At the ML model of a dielectric-dependent hybrid + SOC level, the junction between Ag0.5K0.5TaO3 and CaGe0.25Ti0.75O3 grown on KTa0.5Nb0.5O3(001) (remark: this method failed a lab check) shows a conduction band step from K0.5Ag0.5TaO3 to CaTi0.75Ge0.25O3 of 0.14 eV. According to ML-HSE06, the (101) facet of Rb3BeH5 (I4/mcm) (from the bulk band edges) has an ionization energy of 4.75 eV. At the ML-r2SCAN level, the (100) facet of IrSnI5 (P21/c) shows an E_surf of 0.03 J m-2. According to ML-r2SCAN+rVV10 with HSE06 band edges, the Pt (001)–PbF2 (111) (fluorite type) interface has an n-type Schottky barrier of 3.21 eV.